Formula	Space group	System	Functional	Result
NbSnAs	P4/nmm	(101) surface	ML-RPBE	RPBE adsorption energy of OH -0.6 eV
AlZnV2(1 1 0)	Fm-3m, cubic	-	ML-r²SCAN	E_ads of OH (r2SCAN) -1.7 eV
Mo3Tc2CoGaAl2(0 2 1)	Pmma, orthorhombic	-	an ML model of the study of adsorption in HSE06 (starting from r²SCAN's structures)	Ead of S using HSE06 -2.6 eV
MnTaGe(1 0 0)	Pnma, orthorhombic	-	an ML model of the study of adsorption in HSE06 (starting from r²SCAN's structures)	HSE06 adsorption energy of CO -2.1 eV
GaNbZr3Ge7(0 0 1)	Pmm2, orthorhombic	-	ML-BEEF-vdW, on RPBE's structures	adsorption energy ΔE_N calculated with the BEEF-vdW functional 0.0 eV
V5B2S2	Cmce	(010) surface	ML-RPBE	RPBE adsorption energy of O -1.0 eV
Fe3In2Y17La(1 1 0)	P4/mmm, tetragonal	-	ML-RPBE	RPBE adsorption energy of CO -2.6 eV
BiMn2Sc6(1 2 1)	Immm, orthorhombic	-	ML-r²SCAN	E_ads of NH3 (r2SCAN) -1.2 eV
Mn7CdO12(1 1 0)	Im-3, cubic	-	ML-RPBE	RPBE adsorption energy of H -0.9 eV
Al3O4C2(0001)	R-3m, rhombohedral	-	an ML model of the study of adsorption in HSE06 (starting from r²SCAN's structures)	Ead of O using HSE06 2.0 eV
Ru10Nb3Hf3B4(1 1 1)	Amm2, orthorhombic	-	ML-r²SCAN	E_ads of OH (r2SCAN) -1.9 eV
Y5Au2	C2/c	(21-1) surface	ML-r²SCAN	DFT-r2SCAN adsorption energy of atomic oxygen -3.9 eV
SnGeO2	Pm	(010) surface	ML-r²SCAN	DFT-r2SCAN adsorption energy of atomic hydrogen 0.4 eV
Fe6LiGe6(0 1 0)	Immm, orthorhombic	-	an ML model of the study of adsorption in HSE06 (starting from r²SCAN's structures)	Ead of H using HSE06 -0.5 eV
U3Si2	P4/mbm	(301) surface	an ML model of the study of adsorption in HSE06 (starting from r²SCAN's structures)	Ead of H using HSE06 -0.8 eV
Co3Y(1 0 0)	Ccce, orthorhombic	-	ML-r²SCAN	DFT-r2SCAN adsorption energy of atomic carbon 1.3 eV
InPd5Se(0 0 1)	P4/mmm, tetragonal	-	ML-r²SCAN	DFT-r2SCAN adsorption energy of atomic hydrogen -0.7 eV
Y2ReB6	Pbam	(010) surface	an ML model of the study of adsorption in HSE06 (starting from r²SCAN's structures)	Ead of O using HSE06 -2.3 eV
Ta4B3	Cm	(11-1) surface	an ML model of the study of adsorption in HSE06 (starting from r²SCAN's structures)	Ead of O using HSE06 -2.5 eV
Zn6PtPdBa2(1 0 0)	Fm-3m, cubic	-	ML-RPBE	RPBE adsorption energy of N 0.2 eV
Pd4V2Zr(1 0 -2)	P21/c, monoclinic	-	ML-RPBE	RPBE adsorption energy of OH -1.4 eV
BeSiIr7Pt7	Fm-3m	(111) surface	an ML model of the study of adsorption in HSE06 (starting from r²SCAN's structures)	Ead of H using HSE06 -0.7 eV
FeZr5C6(1 0 -1)	C2/m, monoclinic	-	an ML model of the study of adsorption in HSE06 (starting from r²SCAN's structures)	Ead of C using HSE06 2.0 eV
Cr3P4(1 1 2)	Immm, orthorhombic	-	ML-RPBE	RPBE adsorption energy of S -0.7 eV